Estimated by a model fitted to DFT

{"formula": "Pnma NiGe(011) on Fm-3m Al(111)", "xc": "surrogate r2SCAN+rVV10", "work of separation [J m⁻²]": 1.91}
{"formula": "anti-ThCr2Si2-type Gd2BiO2 (103)/B2 TiTc (111) junction", "xc": "surrogate r2SCAN+rVV10", "work of separation [J m⁻²]": 2.56}